Approximate values: calculated results with some random noise added.

The value we adopt for the approximate r2SCAN (VASP, relaxed) impurity segregation energy from the bulk of Sn for Si in plane 4 (site 2, with 4 Si as neighbours) at a contact of amorphous Ti0.33(Si,Ge)0.67 on Si0.5Ge0.5, sample 3 is about 0.2 eV.
In approximate r2SCAN (Ansatz, on VASP's structure, k points: 4), the impurity segregation energy from the bulk associated with the sulfur interstitial at site 1 (1 Ti, 3 Ge and 2 Si neighbours) in an amorphous Ti0.50(Si,Ge)0.50 contact layer on Si0.5Ge0.5 (sample 3) is -2.23 eV.
Approximate r2SCAN+rVV10 with HSE06 band edges valence-band offset (In2Se3-oct minus ZrNCl) for ZrNCl on In2Se3-oct (remark: this method failed a lab check: barrier for holes): 0.5 eV.
Density functional theory with approximate HSE06 puts the migration barrier in the (0 0 1) plane for boron hopping between interstitial positions in tetragonal zirconia (P42/nmc, triply positive) (remark: With this defect the whole of the smaller supercell can distort from the tetragonal structure, and fall in r2SCAN by 0.2 eV) at 1.17 eV.
For the valence-band offset (Hg0.625Zn0.375S minus MgS) for Hg0.625Zn0.375S/MgS on ZnSe(001), the approximate HSE06 + spin-orbit coupling value is 1.46 eV.
